| formula | space group | theory | lowest plasma frequency [eV] |
|---|---|---|---|
| Cr3Pt5Zr2 | P-62m, #189 | ML-r2SCAN | 1.76 |